At the ML-r²SCAN+rVV10 level, a neutral S vacancy in Cu₂SiS₃ (Cc) (S-rich) shows an E_f of 2.50 eV.
At the ML-r²SCAN+U level, a neutral B vacancy in Cu₃B₅O₉ (P2₁2₁2₁) (B-rich) shows an E_f of 4.20 eV.
According to ML-r2SCAN, a neutral Ca vacancy in Co₂Ca₃Ge₇ (P3̄1m) (Ca-rich) has an E_f of 2.91 eV.
At the ML-r2SCAN level, a neutral C vacancy in Sc3C2 (C2/m) (C-rich) shows an E_f of 1.48 eV.
At the ML-r²SCAN+rVV10 level, a neutral Ge vacancy in AgGe₂As₄ (Fd3̄m) (Ge-rich) shows an E_f of 1.31 eV.
According to ML-r2SCAN, a neutral Tl vacancy in TlLiY2Se4 (I-42m) (Tl-rich) has an E_f of 1.19 eV.
According to ML-r²SCAN+rVV10, a neutral Se vacancy in Y₂RbCsSe₄ (P6̄m2) (Se-rich) has an E_f of 4.96 eV.
According to ML-r2SCAN, a neutral Co vacancy in CuCo₆P₄ (P6̄m2) (Co-rich) has an E_f of 0.59 eV.
According to ML-r2SCAN, a neutral O vacancy in CrScCoO₄ (P4₁22) (O-rich) has an E_f of 5.52 eV.
According to ML-r2SCAN, a neutral Te vacancy in Ge₅TeSe₄ (R3m) (Te-rich) has an E_f of 1.55 eV.
At the ML-r2SCAN level, a neutral Co vacancy in Pt₂CuCoZn₇Al (P4/mmm) (Co-rich) shows an E_f of 0.36 eV.
At the ML-r2SCAN level, a neutral N vacancy in ThZr2N4 (Pnma) (N-rich) shows an E_f of 2.15 eV.
At the ML-r2SCAN level, a neutral Pd vacancy in Au₂AgPd (Fm3̄m) (Pd-rich) shows an E_f of 0.88 eV.
At the ML-r2SCAN level, a neutral Se vacancy in CoCu₃Se₄ (P4̄3m) (Se-rich) shows an E_f of 2.06 eV.
At the ML-r2SCAN level, a neutral Ir vacancy in IrZn (P4/mmm) (Ir-rich) shows an E_f of 0.75 eV.
According to ML-r²SCAN+rVV10, a neutral Se vacancy in Y₆Rb₄Po₂Se₁₇ (C2/m) (Se-rich) has an E_f of 0.44 eV.